Rough figures, taken from calculations and perturbed at random.

For BiOI on HfS2 (remark: this method failed a lab check: barrier for holes), the hole barrier from the bottom layer into the top layer at the approximate r²SCAN+rVV10 with HSE06 band edges level of theory is 0.13 eV.
Checked the approximate r²SCAN segregation energy from bulk GaAs for selenium substituted for arsenic at the interface of Al₀.₂₅Ga₀.₇₅As grown on GaAs(001) (impurity sheet density 1.56×10¹⁴ cm⁻²) and got -0.07 eV.
Using approximate r²SCAN, we find that the Qd for migration of the Pd_Au–V_Au pair in fcc Au (Fm3̄m) is 1.7 eV.
If approximate HSE06 + spin-orbit coupling is used for silicon contacted by amorphous Ti₀.₃₃Si₀.₆₇ (sample 3) with As in place of Si at site 1 of plane 3 (4 neighboring Si atoms), the resulting change in electron Schottky barrier height is about -0.80 eV.
The approximate r²SCAN value of the E_seg per defect for a Σ9(221) grain boundary in Rh with H in hole 1 and S in hole 3 and H for its roomy atom and P for its tight atom is about -0.83 eV.
[approximate r²SCAN+rVV10] The ideal work of separation for rhombohedral CaCN₂ (112̄0) on top of hexagonal WS₂ (0001) is 0.7 J/m^2.
The approximate r²SCAN (Ansatz, on VASP's structure) number for the segregation energy E_seg from the bulk of B_Si at the a-Ti₀.₃₃(Si,Ge)0.67/Si₀.₅Ge₀.₅ contact (sample 2, plane 2, site 1, neighbours: 2 Ge, 2 Si) is about -0.06 eV.
For the Eb (> 0 is attractive) for neutral pair from neutral constituents for P on C's site next to interstitial C in 4H-SiC (P63mc) (remark: P_C–C_i(0) is lower with its parts further apart), the approximate HSE value is 1.1 eV.
The approximate HSE result for the Eb (> 0 is attractive) for neutral pair from neutral constituents of a B-on-C substitution complexed with a B-on-C substitution in 4H-SiC is about 1.2 eV.
